AgO$_{2}$Sc in P6$_{3}$/mmc, No. 194, V$_{O}$ defect | ML-DD-RSH-CAM (remark: further charges may be stable) | (+/0) donor level above the valence band 2.32 eV
BaGa$_{2}$Pd$_{4}$ in P4$_{2}$/mnm, No. 136 | ML-r²SCAN | formation energy per atom -0.62 eV atom⁻¹